Approximate values from a learned model for possibly hypothetical materials (not simulated directly).

Within ML-PBEsol + spin-orbit coupling, CuAlAsTe (#160) is found to have a ρ(300 K) of 28.4 uOhm cm.

Within ML-r2SCAN+rVV10 with HSE06 band edges, the interface between Ru(0001) and β-gallia-structured Ga2O3(100) is found to have an Ec − EF at the interface of 0.56 eV.

Cm ScAl3N4(010) [wurtzite (11-20)] on Pm-3m TiRu(110) was studied in ML-r2SCAN+rVV10 (remark: this method failed a lab check), where its W_sep equals 2.91 J/m^2.

Within ML-r2SCAN+rVV10, tetragonal K2PdCl4(001) with a cubic SrO(100) overlayer (remark: this method failed a lab check) is found to have a W_sep of 0.30 J/m^2.